This document contains no calculations or measurements, only machine-learned estimates of what each named method would give. Some random noise has been added.

At the ML-r2SCAN level, the segregation energy per dopant atom for one Bi atom in place of a host Si atom sitting between the CuTe (relaxed from COD 1526237) film and the Si(001) surface (remark: an idealized interface) is about -1.70 eV.
The table lists the ML-r2SCAN segregation energy (minimum dopant energy over interface sites minus its energy within the semiconductor) for the S_i defect sitting between the Ni3Sn4 film and the Ge(110) surface (remark: an idealized interface) as -2.72 eV.
The value we adopt for the ML-r2SCAN+rVV10 relaxed adhesion energy (work per area to split the interface, minimized over which surface keeps the impurity) of Nb(110) on tugarinovite-type MoO2(010) with F at 1/2 monolayer coverage trapped beneath the film (remark: this method has passed no lab check, and failed one on pairs that react) is 1.8 J/m².
The short answer is that the ML-HSE06 binding energy for one P atom in place of a host Si atom immediately neighbouring La occupying one Ge site in SiGe, ordered as zinc blende (the real alloy is random) (remark: all defects neutral) is about 2.09 eV.
The segregation energy (dopant energy at the best interface site minus that inside the semiconductor) that ML-r2SCAN assigns to the Se-on-Si substitution at the interface that Si(001) forms with amorphous SnO2 (remark: an idealized interface; a learned potential made the glass) is -1.64 eV.
The entry for a substitutional In atom at the junction of Os (hcp) and Si(111) (remark: an idealized interface) records the ML-r2SCAN segregation energy as -0.93 eV.
For reference, the ML-HSE06 defect-defect binding energy for a defect pair in bulk 2H-WS2 with Cl at a site normally held by S next to substitutional Ag on the W site (remark: all defects neutral) is 2.22 eV.
With exchange and correlation described by ML-HSE06, the total cluster binding energy for a single Se3TeV defect in Ge (remark: all defects neutral) is 8.48 eV.
ML-r2SCAN predicts the interfacial work of separation for the Rh(001)/BaWO4(001) (scheelite structure) interface with 11.1 atoms of B per square nanometre (remark: not checked against measurements) to be 0.7 J/m².
ML-HSE06 binding energy for Ti at an interstitial site immediately neighbouring a single Sn atom replacing Ga in GaAs (F-43m) (remark: all defects neutral): 0.1 eV.
Note that the ML-r2SCAN+rVV10 relaxed separation work for Sn(100) bonded to MoO2(100) (tugarinovite structure) with B at 4.6 atoms per nm² in between (remark: this method has passed no lab check, and failed one on pairs that react) is 1.13 J/m2.
We report the ML-r2SCAN segregation energy per atom (most stable interface position minus a position inside the semiconductor) for an extra Sc atom between lattice sites where V3Rh meets SiGe(001) (remark: an idealized interface) as -3.58 eV.
The short answer is that the ML-r2SCAN+rVV10 relaxed work of separation (cost per unit area of detaching the film, with the impurity on the more favourable face) for the Sb(0001)-on-Ta-ended Ta2N(10-11) (ε-Fe2N structure) interface carrying 7.1 atoms of N per square nanometre (remark: this method has passed no lab check, and failed one on pairs that react) is about 0.78 J/m2.
In this work, the association energy (energy released on pairing, with all species neutral) for ZnSe with Sc on the Zn sublattice sitting right next to a single Ba atom replacing Zn at the ML-HSE06 level is about 1.1 eV.
ML-r2SCAN+rVV10 | an interface holding 1.1e15 H atoms per square centimetre between NiAl(110) and N-ended tungsten carbide-type TaN(10-12) (remark: this method has passed no lab check, and failed one on pairs that react) | relaxed work of separation | about 1.37 J/m2
Modelling Pt(001) on PtCoO2(11-20) (delafossite structure) with H impurities at 5.8e14 cm⁻² between them (remark: this method has passed no lab check, and failed one on pairs that react) with ML-r2SCAN+rVV10, one finds that the relaxed work of separation is 2.2 J/m².
In this work, the best-site segregation energy (interface minus semiconductor interior) for interstitial Mo where amorphous Zr0.7La0.3O1.85 meets Si(001) (remark: an idealized interface; a learned potential made the glass) at the ML-r2SCAN level is about 0.0 eV.
